Estimated by a model fitted to DFT

ML-r2SCAN+rVV10 run on CuPd(110)/WB(112) interface (remark: this method has passed no lab check, and failed one on pairs that react) finished: ideal work of separation (W_sep) = 3.83 J/m2
ML-r2SCAN+rVV10 run on Fm-3m NaI(100) on F-43m SiC(110) finished: separation work = 0.64 J/m2
ML-r2SCAN+rVV10 run on Ru(0001)/SnO2(100) interface (remark: this method failed a lab check: a work of adhesion's change between two substrates) finished: ideal work of separation (W_sep) = 2 J/m2
ML-r2SCAN+rVV10 run on BaZrO3(100) [Pm-3m] on TmOI(001) [P4/nmm] finished: separation work = 0.37 J/m2
ML-r2SCAN+rVV10 run on Cmcm HfSi2(010) on Fd-3m YIr2(100) finished: separation work = 4.83 J/m2
ML-r2SCAN+rVV10 run on Ti3SiC2(0001) [P6_3/mmc] on NaMgF3(010) [Pnma] (remark: this method failed a lab check: work of separation) finished: separation work = 1.17 J/m2
ML-r2SCAN+rVV10 run on RbTmO2(10-14) [R-3m] on Ba3Nb2O8(01-12) [R-3m] finished: separation work = 0.68 J/m2
ML-r2SCAN+rVV10 run on Ca2Nb2O7(110) [Fd-3m] on ZrCoBi(110) [F-43m] finished: separation work = 1.15 J/m2
ML-r2SCAN+rVV10 run on Fd-3m TiW(110) [bcc (110)] on Fm-3m Ag(100) finished: separation work = 3.05 J/m2
ML-r2SCAN+rVV10 run on AuSn4(010) [Ccce] on ZrN(100) [Fm-3m] finished: separation work = 1.47 J/m2
ML-r2SCAN+rVV10 run on Y2BiO2(001) [I4/mmm] on SrMoO4(001) [I4_1/a] (remark: this method failed a lab check: work of separation) finished: separation work = 2 J/m2
ML-r2SCAN+rVV10 run on HoTe(100) [Fm-3m] on SrSe(100) [Fm-3m] (remark: this method failed a lab check: work of separation) finished: separation work = 0.86 J/m2
ML-r2SCAN+rVV10 run on NiAl(110)/BeO(11−20) interface (remark: this method failed a lab check: a work of adhesion's change between two substrates) finished: ideal work of separation (W_sep) = 0.5 J/m2
ML-r2SCAN+rVV10 run on NbGe2(0001) [P6_222] on TiRu(100) [Pm-3m] finished: separation work = 4.36 J/m2
ML-r2SCAN+rVV10 run on Ti5Si4(100) [P4_12_12] on NiF2(110) [P4_2/mnm] (remark: this method failed a lab check: work of separation) finished: separation work = 1.31 J/m2
ML-r2SCAN+rVV10 run on HfW2(111) [Fd-3m] on Si2N2O(100) [Cmc2_1] (remark: this method failed a lab check: work of separation) finished: separation work = 3.98 J/m2